KIr2PtGa4 (P4/mmm), (101) surface
functional: ML-r2SCAN
work function Φ: 3.30 eV

Y6Pd13Al4 (Im-3m), (110) surface
functional: ML-r2SCAN
work function Φ: 3.85 eV

Al6Fe16Ge14Sr5 (Fm-3m, cubic), (210) slab
functional: ML-r2SCAN
work function Φ: 3.68 eV

Al4Ti5 (I4/mmm, tetragonal), (110) slab
functional: ML-r2SCAN
work function Φ: 4.25 eV

As3Ge2Sn (P-3m1, trigonal), (10-11) slab
functional: ML-r2SCAN
work function Φ: 4.68 eV

Ag3In (Cmcm, orthorhombic), (111) slab
functional: ML-r2SCAN
work function Φ: 4.28 eV

TaTi5Si4 (C2/m), (40-1) surface
functional: ML-PBEsol
work function Φ: 4.02 eV

A-site-ordered perovskite AgCu3O12V4, (310) slab
functional: ML-r2SCAN
work function Φ: 5.27 eV

Mg3ZrFe8 (R3m), (10-11) surface
functional: ML-r²SCAN+rVV10
work function Φ: 3.61 eV

Ba3PtSr6 (R-3m, rhombohedral), (11-20) slab
functional: ML-r2SCAN
work function Φ: 2.46 eV

Ru7C (P-3m1), (10-10) surface
functional: ML-r2SCAN
work function Φ: 4.66 eV

CuSi (Pnma, orthorhombic), (001) slab
functional: ML-r²SCAN+rVV10
work function Φ: 4.60 eV